## SrBi2P2O9 (P42/mbc), (100) surface, from the bulk band edges
ML-r²SCAN+U results
EA: 3.4 eV

## Ni2 Sn1 Zn1 (Cmcm)
ML-r2SCAN results
lowest volume plasmon energy Ep: 15 eV

## Nd7 O12 Pr1 (I212121)
ML-r2SCAN results
widest gap in the phonon density of states: 32 cm^-1

## amorphous Zr64Bi24Hf12 oxide
ML-r²SCAN with HSE06's shift results
remark: a learned potential made the glass; this method failed a lab check
refractive index n at λ = 633 nm: 2.26

## Ca1 Cl4 Mg1 (I41/a)
ML-r²SCAN+rVV10 shifted to the HSE06 gap results
predicted blueshift of the absorption onset from the bandgap: 0.08 eV

## Fm-3m LiI(110) on Pn-3m Cu2O(110), fit 2
ML-r²SCAN+rVV10 with HSE06 band edges results
CBM of LiI relative to Cu2O: 1.8 eV

## Br4 Li2 Sn1 (C2/m)
ML-r²SCAN + SOC results
spin-splitting energy ΔE (CB): 0 meV

## Pt2 Pu1 Si2 (I4/mmm)
ML-r2SCAN results
average interband ε₂ between 800 and 2500 nm: 38